Estimates for ideal, clean interfaces

Within ML-r2SCAN+rVV10, the CsPbF₃ (110)/Ba₂MgWO₆ (110) interface is found to have an interfacial work of separation of 0.99 J/m^2. Within ML-r2SCAN+rVV10, Pm-3m CsPbF3(110) on Pnma P2O5(100) is found to have an interfacial work of separation of 0.48 J/m^2. the Pd₃S (111)/CaMg₂As₂ (10-11) interface was studied in ML-r2SCAN+rVV10 (remark: this method failed a lab check: work of separation), where its interfacial work of separation equals 1.93 J/m^2. the PdHg (101)/LiGa (111) interface was studied in ML-r2SCAN+rVV10, where its interfacial work of separation equals 1.41 J/m^2. Within ML-r2SCAN+rVV10, Re (0001) in contact with β-silicon nitride-structured Si₃N₄ (10−10) (remark: this method failed its lab check) is found to have an interfacial work of separation of 2.7 J/m^2. P63/mmc Ru(10-11) on Fm-3m Mg2Si(110) was studied in ML-r2SCAN+rVV10 (remark: this method failed a lab check: work of separation), where its interfacial work of separation equals 3.43 J/m^2. Within ML-r2SCAN+rVV10, the CoSi₂ (110)/Ir₃Si (110) interface is found to have an interfacial work of separation of 5.04 J/m^2. Pm-3n Nb3Ge(110) on Fm-3m RbH(110) was studied in ML-r2SCAN+rVV10 (remark: this method failed a lab check: work of separation), where its interfacial work of separation equals 1.03 J/m^2.